ML-r2SCAN predicts that the calcium mercury germanide Ca2HgGe3 (Fmmm) has a density of states at the Fermi energy of 0.333 per eV per atom. ML-r2SCAN gives the calcium ruthenium zinc silicide Ca2Ru5ZnSi2 (P4/mbm) a density of states at the Fermi energy of 0.694 per eV per atom. ML-r2SCAN gives SrMg4Ag intermetallic (Pmma) a density of states at the Fermi energy of 0.492 per eV per atom. ML-r2SCAN predicts that HfNb2Al (P4/mmm) has a density of states at the Fermi energy of 0.89 per eV per atom. ML-r2SCAN predicts that the magnesium ruthenium lead silicide Mg4Ru2PbSi (P-6m2) has a density of states at the Fermi energy of 0.577 per eV per atom. ML-r2SCAN+rVV10 gives K9InO4 (I4/mcm) a density of states at the Fermi energy of 0.239 per eV per atom. ML-r2SCAN gives As1 Ge2 La5 (I4/mcm) a density of states at the Fermi energy of 0.707 per eV per atom. ML-r2SCAN predicts that the zinc scandium sulfide Zn6ScS8 (Fm-3m) has a density of states at the Fermi energy of 0.324 per eV per atom. ML-r2SCAN gives Co6Ga2Al intermetallic (C2/m) a density of states at the Fermi energy of 0.533 per eV per atom. ML-r2SCAN predicts that Mg4Pt2Sn intermetallic (R-3m) has a density of states at the Fermi energy of 0.330 per eV per atom. ML-r2SCAN gives MgRu2Au2 intermetallic (P4/mbm) a density of states at the Fermi energy of 0.517 per eV per atom. ML-r2SCAN predicts that Sm3V3Pt4Rh3 (I4/mmm) has a density of states at the Fermi energy of 0.632 per eV per atom.